Machine-learning estimates, not calculations

Task: estimate the surrogate r²SCAN+rVV10 result for a film of cubic molybdenum(111) on tetragonal Zr2Ni(110).
Answer: interfacial work of separation 4.12 J m-2

Q: What does surrogate r²SCAN+rVV10 give for I4/mcm W2B(101) on Fm-3m PbSe(110) (remark: this method failed a lab check: work of separation)?
A: The interfacial work of separation is 2.04 J m-2.